Estimated by a model fitted to DFT

Calculations on cubic ScAl3(100) on cubic Na2Se(111) with ML-predicted r2SCAN+rVV10 (remark: this method failed a lab check: work of separation) yield an interfacial work of separation of 0.5 J/m². Calculations on Fm-3m Ag(111) on R-3 CaSnF6(11-20) with ML-predicted r2SCAN+rVV10 (remark: this method failed a lab check: work of separation) yield an interfacial work of separation of 0.5 J/m².